Q: What does ML-r2SCAN give for MgInGaSe4 in I-4, tetragonal (at 300 K)?
A: The κ_L (isotopically pure) is 5.5 W/m-K.

Task: estimate the ML-r2SCAN result for NpSbSe in P21/m, monoclinic.
Answer: plasma frequency ω_p 1.83 eV